Calculated results with some random noise added

Within approximate HSE06, the (V(Al) + Ga(Al)) complex in θ-aluminum oxide (space group C2/m) is found to have an acceptor ionization energy (−1/0) of 0.24 eV.
Within approximate HSE06, the (V(In) + C(P)) complex in zinc-blende indium(III) phosphide (space group F-43m) (remark: C_P–v_In(+1) can rearrange into a lower defect; C_P–v_In(0) can rearrange into a lower defect; C_P–v_In can rearrange into a lower defect) is found to have an E(0/+1) - E_VBM of 0.44 eV.
In on Ga's site next to Mg on Ga's site in wurtzite GaN (space group P63mc) was studied in approximate HSE06 (remark: a level of In_Ga–Mg_Ga(0) may be missing), where its acceptor ionization energy (−1/0) equals 0.71 eV.
The (H(i) + N(O)) complex in beta-gallium(III) oxide was studied in approximate HSE06, where its E(0/+2) - E_VBM equals 1.38 eV.
Within approximate HSE06, the (P(C) + Al(C)) complex in diamond (carbon) is found to have an E(+1/+2) - E_VBM of -0.15 eV.
Within approximate HSE06, the (Y(Al) + Y(Al)) complex in wurtzite aluminum nitride (space group P63mc) is found to have an E(0/+1) - E_VBM of 0.36 eV.
The (Ti(Hf) + C(O)) complex in HZO (HfZrO4) (space group Pc) (alloy with ordered site occupancy) was studied in approximate HSE06, where its E(−2/+2) - E_VBM equals 3.54 eV.
O on F's site next to interstitial F in CaF2 (space group Fm-3m) was studied in approximate HSE06 (remark: O_F–F_i(+1) has rearranged away from the named sites), where its E(0/+1) - E_VBM equals 1.55 eV.
Within approximate HSE06, S(O) in α-quartz silicon dioxide is found to have an E(0/+1) - E_VBM of 1.26 eV.
Within approximate HSE06, the (Zr(Hf) + La(Hf)) complex in o-hafnia (space group Pca21) is found to have an acceptor ionization energy (−1/0) of 1.26 eV.
The (Ge(La) + Ge(La)) complex in hexagonal lanthana was studied in approximate HSE06, where its E(−2/0) - E_VBM equals 3.45 eV.
Within approximate HSE06, F on O's site next to a vacancy of Si in HfSiO4 (space group I41/amd) (remark: the host may rearrange around F_O–v_Si(+2); a lower state of F_O–v_Si(+2) may be missing; F_O–v_Si(+1) can rearrange into a lower defect; the host may rearrange around F_O–v_Si(+1); F_O–v_Si can rearrange into a lower defect) is found to have an E(+1/+2) - E_VBM of 1.24 eV.
Within approximate HSE06, Be(In) in c-indium(III) oxide (remark: the host may rearrange around Be_In(+1)) is found to have an E(0/+1) - E_VBM of 1.18 eV.
The (O(i) + C(Si)) complex in 4H-silicon carbide was studied in approximate HSE06 (remark: C_Si–O_i(+3) can rearrange into a lower defect; the host may rearrange around C_Si–O_i(+3); C_Si–O_i(+1) can rearrange into a lower defect; C_Si–O_i can rearrange into a lower defect), where its E(+1/+3) - E_VBM equals 0.24 eV.
V(Al) in rhombohedral LAO (space group R-3c) was studied in approximate HSE06 (remark: the host may rearrange around v_Al(+2); the host may rearrange around v_Al(+1); a lower state of v_Al(+2) may be missing), where its E(+1/+2) - E_VBM equals 0.75 eV.
The (V(Zr) + V(O)) complex in monoclinic zirconium dioxide (space group P21/c) was studied in approximate HSE06 (remark: the host may rearrange around v_O–v_Zr(0)), where its E(−2/0) - E_VBM equals 1.89 eV.
Within approximate HSE06, the (V(O) + Si(Y)) complex in cubic yttria (space group Ia-3) is found to have an E(−1/+1) - E_VBM of 4.49 eV.
Within approximate HSE06, the (H(i) + V(Ge)) complex in tetragonal germania (remark: the host may rearrange around v_Ge–H_i(+1); the host may rearrange around v_Ge–H_i(0); v_Ge–H_i can rearrange into a lower defect) is found to have an E(0/+1) - E_VBM of 1.08 eV.
Within approximate HSE06, C on B's site next to O on N's site in h-BN (space group P63/mmc) is found to have an E(+1/+2) - E_VBM of 2.3 eV.
The (V(Sr) + V(Sr)) complex in antiferrodistortive STO was studied in approximate HSE06 (remark: sensitive to the host's soft mode; the perfect host can distort, which the reference lacks; the host may rearrange around v_Sr–v_Sr(-1); v_Sr–v_Sr(-4) may not be converged), where its E(−4/−1) - E_VBM equals 0.77 eV.
Sc(Ce) in ceria (cerium dioxide) (space group Fm-3m) was studied in approximate HSE06 (remark: the host may rearrange around Sc_Ce(+1)), where its E(−1/+1) - E_VBM equals 0.75 eV.
The (Cr(i) + Al(Si)) complex in c-silicon was studied in approximate HSE06, where its E(0/+1) - E_VBM equals 0.53 eV.
Within approximate HSE06, the (Li(Be) + B(Be)) complex in wurtzite beryllia is found to have an E(−2/0) - E_VBM of 7.96 eV.
Within approximate HSE06, the (P(Si) + B(Si)) complex in sinoite (disilicon dinitride oxide) is found to have an E(0/+1) - E_VBM of 0.03 eV.
Within approximate HSE06, the (H(i) + H(i)) complex in zircon-type ZrSiO4 is found to have an E(0/+2) - E_VBM of 3.57 eV.
Within approximate HSE06, the (Ti(Mg) + B(Mg)) complex in periclase (magnesia) (remark: B_Mg–Ti_Mg can rearrange into a lower defect) is found to have an E(+1/+2) - E_VBM of 5.01 eV.
Within approximate HSE06, N(Ge) in diamond-cubic germanium is found to have an acceptor ionization energy (−1/0) of 0.39 eV.
Within approximate HSE06, the (V(O) + V(O)) complex in IGZO (InGaZnO4) (space group P2/m) (alloy with ordered site occupancy) is found to have an E(0/+2) - E_VBM of 3.02 eV.
The (Mg(Zn) + Li(Zn)) complex in wurtzite zinc(II) oxide (space group P63mc) was studied in approximate HSE06, where its acceptor ionization energy (−1/0) equals 0.44 eV.
Within approximate HSE06, the (V(Ge) + Sb(Si)) complex in zinc-blende SiGe (space group F-43m) (alloy with ordered site occupancy) (remark: Sb_Si–v_Ge(0) can rearrange into a lower defect; Sb_Si–v_Ge(-1) can rearrange into a lower defect; Sb_Si–v_Ge can rearrange into a lower defect) is found to have an acceptor ionization energy (−1/0) of 0.15 eV.
Within approximate HSE06, the (F(S) + F(S)) complex in molybdenite (molybdenum disulphide) (space group P63/mmc) (remark: F_S–F_S(+2) has its parts in two layers) is found to have an E(+1/+2) - E_VBM of 0.61 eV.